Estimated by a model fitted to DFT

Task: estimate the ML-estimated r²SCAN+rVV10 result for a cubic beryllium sulfide (111)A/trigonal titanium disulfide (0001) stack.
Answer: work of separation W_sep 0.5 J/m²

Q: What does ML-estimated r²SCAN+rVV10 give for a perovskite SrBiO3(011)/cubic zinc gallate (111) stack?
A: The work of separation W_sep is 2.7 J/m².

Task: estimate the ML-estimated r²SCAN+rVV10 result for a hexagonal SrP(10-10)/orthorhombic barium hydride (100) stack.
Answer: work of separation W_sep 1.1 J/m²

Task: estimate the ML-estimated r²SCAN+rVV10 result for a cubic platinum diphosphide (100)/tetragonal BaZrN2(001) stack.
Answer: work of separation W_sep 1.1 J/m²

Task: estimate the ML-estimated r²SCAN+rVV10 result for a cubic Ni3Ge(110)/α-Ge3N4(10-10) stack (remark: this method failed a lab check: work of separation).
Answer: work of separation W_sep 3 J/m²

Task: estimate the ML-estimated r²SCAN+rVV10 result for a CsCl-type SmRh(111)/cubic ruthenium aluminide (111) stack.
Answer: work of separation W_sep 4.3 J/m²

Q: What does ML-estimated r²SCAN+rVV10 give for a M-LiTa3O8(010)/ε-ZnO2H2(001) stack?
A: The work of separation W_sep is 1.6 J/m².

Q: What does ML-estimated r²SCAN+rVV10 give for a cubic SiGe(110)/rhombohedral lanthanum aluminate (10-14) stack?
A: The work of separation W_sep is 2.2 J/m².

Task: estimate the ML-estimated r²SCAN+rVV10 result for a hexagonal LaZn5(0001)/cementite-type Cr3C(001) stack.
Answer: work of separation W_sep 4 J/m²

Task: estimate the ML-estimated r²SCAN+rVV10 result for R-3m MgAl2Se4(0001) on Fm-3m Mg2Ge(111).
Answer: work of separation W_sep 0.3 J/m²

Task: estimate the ML-estimated r²SCAN+rVV10 result for a rhombohedral antimony(0001)/CsCl-type thallium chloride (100) stack (remark: this method failed a lab check: work of separation).
Answer: work of separation W_sep 0.3 J/m²

Task: estimate the ML-estimated r²SCAN+rVV10 result for a tetragonal dihafnium silicide (211)/1T-PtTe2(0001) stack.
Answer: work of separation W_sep 1.7 J/m²

Task: estimate the ML-estimated r²SCAN+rVV10 result for P4/mmm NbIr(110) on P42/mnm Ti2N(110).
Answer: work of separation W_sep 4.7 J/m²

Q: What does ML-estimated r²SCAN+rVV10 give for a rhombohedral bismuth(01-12)/rhombohedral boron(10-11) stack (remark: this method failed a lab check: work of separation)?
A: The work of separation W_sep is 1.8 J/m².

Task: estimate the ML-estimated r²SCAN+rVV10 result for P42/mnm MnO2(101) on P21/c La2Si2O7(001).
Answer: work of separation W_sep 1.6 J/m²

Q: What does ML-estimated r²SCAN+rVV10 give for nickel(001) on top of C-terminated tungsten carbide-structured tungsten carbide (0001) (remark: this method has passed no lab check, and failed one on pairs that react)?
A: The work of separation W_sep is 6.4 J/m².